Estimates for ideal, clean interfaces

With estimated r2SCAN+rVV10, we obtain for fcc Ag(110) on a CsCl-type NdZn(110) substrate an interfacial work of separation of 2.15 J/m2.
Calculations on Heusler Co₂FeSi(110) on a tetragonal YSi₂(103) substrate with estimated r2SCAN+rVV10 yield an interfacial work of separation of 2.91 J/m2.
Calculations on hexagonal Sr(101̄1) on a monoclinic HfO₂(101̄) substrate with estimated r2SCAN+rVV10 (remark: this method failed a lab check: work of separation) yield an interfacial work of separation of 1.37 J/m2.
With estimated r2SCAN+rVV10, we obtain for hexagonal LaZn₅(0001) on a bcc Mo(111) substrate an interfacial work of separation of 3.41 J/m2.